A fitted model's guesses for known or invented materials.

Formula & Space group & System & Method & Remark & Trap level E_t − E_v (+1/0) [eV] \\
\hline
rhombohedral CaY2ZrO6 & R3, #146 & Pd_Zr & ML-r2SCAN with HSE06 band edges & further charges may be stable & 1.26 \\
Ge(SeO3)2 & Pa-3 & interstitial H & ML-r2SCAN with HSE06 band edges & further charges may be stable & 3.37 \\
CaBe2As2 & P-3m1 & As on Be's site & ML-HSE & further charges may be stable & 0.68 \\
hexagonal perovskite Ba5Ta4O15 & - & Nb_Ta & ML-r2SCAN with HSE06 band edges & further charges may be stable & 0.75 \\
rhombohedral MgAl2Se4 & R-3m, #166 & Fe_Mg & ML-DD-RSH-CAM & further charges may be stable & 0.94 \\
hexagonal Al5C3N & P63/mmc, #194 & S_N & ML-DD-RSH-CAM & further charges may be stable & 2.60 \\
monoclinic LaBiO4 & C2/c, #15 & Cr_Bi & ML-r2SCAN with HSE06 band edges & further charges may be stable & 1.89 \\
monoclinic YSeF & P21/m, #11 & Zr_Y & ML-r2SCAN with HSE06 band edges & further charges may be stable & 2.14 \\
CdZnSeS & Pna21 & Cd vacancy & ML-HSE & further charges may be stable & 0.33 \\
orthorhombic In2VO4(AsO4) & Pmmn, #59 & C_O & ML-HSE & further charges may be stable & 3.03 \\
monoclinic Lu2TiS5 & C2/m, #12 & As_S & ML-DD-RSH-CAM & further charges may be stable & 0.90 \\
RuOs3P8 & P2/m & interstitial H & ML-HSE & further charges may be stable & 1.12 \\
orthorhombic LuZnAsO & Fmm2, #42 & C_As & ML-HSE & further charges may be stable & 0.01 \\
monoclinic Ca2ZnO3 & C2/c, #15 & V_O & ML-DD-RSH-CAM & further charges may be stable & 3.79 \\
tetragonal Cd2OSe & I-42d, #122 & V_Se & ML-HSE & further charges may be stable & 0.83 \\
Lu3Ga5O12 garnet & - & Sn_Ga & ML-HSE & further charges may be stable & 4.93 \\